These calculated values have been blurred a little, so none is exact

approximate HSE06 predicts that Mg on Hf's site next to Y on Hf's site in Hf0.5Zr0.5O2 in hafnia's polar orthorhombic form, with Hf and Zr in alternate (001) planes (remark: Mg_Hf–Y_Hf can rearrange into a lower defect; the host may rearrange around Mg_Hf(0)) has a neutral binding energy of 1.61 eV. approximate HSE06 predicts that the first-neighbour pair formed by Mg at a site normally held by Zn and Li occupying one Zn site in crystalline InGaZnO4, with Ga and Zn ordered in rows has a pair binding energy for a Fermi level at mid-gap of 0.24 eV. approximate HSE06 gives Si on Al's site next to Si on Al's site in zinc-blende AlAs [F-43m] a binding energy (positive if they attract) (between neutral defects) of 0.49 eV. approximate HSE06 gives Al on Si's site in sinoite (Si2N2O) a ε(0/-1) above the valence band maximum of 1.03 eV. approximate HSE06 gives F in place of one O atom next to S substituting for O in baddeleyite-type HfO2 (remark: a level of F_O–S_O may be missing) a location of ε(+1/-1) above the valence band edge of 5.05 eV. approximate HSE06 gives Zn on Ga's site next to interstitial Li in zinc-blende GaAs a binding energy in the neutral charge state of 1.67 eV. approximate HSE06 predicts that the first-neighbour pair formed by the Bi-on-Ge substitution and a single Ge vacancy in diamond-cubic Ge has a distance of the -1/-2 level below the conduction band of 0.43 eV. approximate HSE06 gives C in place of one Si atom paired with a vacancy on the Si site in 4H-SiC (remark: C_Si–v_Si(+1) can rearrange into a lower defect; C_Si–v_Si can rearrange into a lower defect; v_Si can rearrange into a lower defect) a charge-conserving binding energy for C_Si(0) + v_Si(0) + h⁺ → C_Si–v_Si(+1) of 1.02 eV. approximate HSE06 gives Al on Mg's site next to a vacancy of O in rock-salt MgO a thermodynamic +2/+1 level above the valence band of 3.54 eV. approximate HSE06 gives a nearest-neighbor pair of Fe replacing a Ga atom and a C atom occupying an O site in β-Ga2O3 a position of the 0/-1 level above the VBM of 3.65 eV. approximate HSE06 predicts that a silicon atom occupying an aluminum site in α-Al2O3 [R-3c] (remark: some electrons of Si_Al(-2) may be the host's own) has a E(-1/-2) − E_VBM of 7.98 eV. approximate r2SCAN gives Ga_B + V_B complex carrying total charge -3 in BN [F-43m] (zinc-blende) a migration enthalpy (in all three dimensions) of 3.07 eV. approximate HSE06 gives the Zn monovacancy in the first coordination shell of one N atom in place of a host Te atom in zinc-blende ZnTe (remark: N_Te–v_Zn can rearrange into a lower defect) a binding energy (positive if they attract) (N_Te(-1) + v_Zn(0) → N_Te–v_Zn(-1)) of -0.06 eV. approximate HSE06 predicts that the H_i defect immediately neighbouring interstitial H in hexagonal La2O3 has a binding energy when E_F lies at the host's own trapped hole's level of -0.04 eV. approximate r2SCAN gives the B interstitial in Co [P63/mmc] (hcp) a kinetic barrier to long-range diffusion (within the (0 0 1) plane) of 1.01 eV. approximate HSE06 predicts that a complex of F on the O sublattice and a single Y atom replacing Ge at nearest-neighbour separation in quartz-type GeO2 (remark: Y_Ge can rearrange into a lower defect) has an energy lowering upon pairing, F_O(+1) + Y_Ge(-1) → F_O–Y_Ge(0) of 1.87 eV. approximate HSE06 predicts that a complex of Ca in place of one Ga atom and an extra, interstitial F atom in wurtzite GaN (remark: Ca_Ga–F_i(0) can rearrange into a lower defect; Ca_Ga–F_i can rearrange into a lower defect) has an energy of the 0/-1 transition above the valence band top of 0.75 eV. approximate HSE06 predicts that a carbon atom occupying a silicon site paired with a vacant germanium site in SiGe, ordered as zinc blende (the real alloy is random) (remark: C_Si–v_Ge(+1) can rearrange into a lower defect; C_Si–v_Ge(0) can rearrange into a lower defect; at or just beyond a band edge in HSE06) has a thermodynamic +1/0 level above the valence band of -0.04 eV. approximate HSE06 predicts that the -2 state of C interstitial in ZrO2 [P21/c] (monoclinic) has a migration enthalpy (within the (1 0 0) plane) of 1.87 eV. approximate HSE06 predicts that the C_Si-P_Si complex in beta-Si3N4 [P63/m] has a thermodynamic 0/-1 level above the valence band of 3.57 eV. approximate HSE06 predicts that a nearest-neighbor pair of an extra, interstitial silicon atom and boron replacing a silicon atom in silicon has a binding energy with the Fermi level at the conduction band's bottom of 0.92 eV. approximate HSE06 predicts that La substituting for Hf and a single Al atom replacing Si side by side in HfSiO4 [I41/amd] (remark: Al_Si–La_Hf can rearrange into a lower defect) has a E(+1/0) − E_VBM of 0.16 eV. approximate HSE06 predicts that the Ca_Al-V_Al pair in 2H-AlN (remark: Ca_Al–v_Al(-4) may not be converged; Ca_Al–v_Al can rearrange into a lower defect) has a ε(-3/-4) above the valence band maximum of 3.53 eV. approximate r2SCAN gives Au in interstitial configuration [-1] in rhombohedral LaAlO3 a migration enthalpy (within the (1 -1 2) plane) of 0.47 eV.